Estimated by a model fitted to DFT

NbP(101)/ZrTe2(0001) by estimated r2SCAN+rVV10 → work of separation per unit area 0.6 J/m²
Pm-3m FeRh(110) on P-6m2 MoC(10-10) by estimated r2SCAN+rVV10 → work of separation per unit area 4.5 J/m²
Im-3m Mo(110) on P63/mmc Nb2GaC(0001) by estimated r2SCAN+rVV10 → work of separation per unit area 5.3 J/m²
V3Ge(111)/TaTe2(20-1) by estimated r2SCAN+rVV10 → work of separation per unit area 2.2 J/m²
Nb3Au(100)/Ag2BaSnSe4(001) by estimated r2SCAN+rVV10 (remark: this method failed a lab check: work of separation) → work of separation per unit area 2.4 J/m²
TbN(100)/Si3Ge(110) [diamond structure (100)] by estimated r2SCAN+rVV10 → work of separation per unit area 1.8 J/m²
KNO3(11-20)/La2O2Te(103) by estimated r2SCAN+rVV10 → work of separation per unit area 0.5 J/m²
TaAs(103)/Ag(111) by estimated r2SCAN+rVV10 → work of separation per unit area 1.5 J/m²